Machine-learning estimates, not calculations

According to ML-predicted r²SCAN+rVV10, a MoS2(0001) (R3m)/KAlF4(001) (P4/mbm) stack has a work per unit area to separate the interface into two free surfaces of 0.12 J/m^2.